Learned estimates of DFT results for materials that may not exist:

Calculations on the (100) surface of Cs4Ta5Au10N20 (Amm2) with ML-DFT (r2SCAN) yield an E_vac − EF of 3.5 eV.
With ML-HSE06 + SOC, we obtain for In0.4375Al0.375Ga0.1875As0.375Sb0.625/In0.125Al0.8125Ga0.0625As0.4375Sb0.5625 on In0.6875Ga0.3125As(001) (remark: this method failed a lab check) a valence-band edge of the first layer above that of the second layer of 0.4 eV.
With ML-DFT (r2SCAN), we obtain for the cesium lithium niobium oxide CsLi11Nb12O24 (P-3) a predicted Eg of 0.8 eV.
With an ML model of a dielectric-dependent hybrid + SOC, we obtain for the Ba0.5Pb0.5Ti0.75Ge0.25O3–CaZrO3 heterointerface (substrate: LSAT(001)) (remark: this method failed a lab check) a valence-band edge of the first layer above that of the second layer of 1.3 eV.
Calculations on Y2Zn2CuO6 (P41212) with ML-hybrid DFT (HSE06) yield a static k value of 14.
Calculations on the (001) face of Ba-Zn compound BaZn (P4mm) with ML-DFT (r2SCAN) yield an E_vac − EF of 2.3 eV.
With ML-DFT (r2SCAN), we obtain for the potassium tin phosphide K5SnP3 (P21/c) (temperature: 300) a lattice contribution to the thermal conductivity at 300 K (directional average, single isotope per element, r2SCAN + BTE) of 0.5 W/m·K.
Calculations on vacancy-mediated Au self-diffusion in Au2CdSiTe4 (I-42m) (ion charge: 1, path: the easiest) with ML-HSE06 on a learned potential's paths yield a diffusion barrier of 0.8 eV.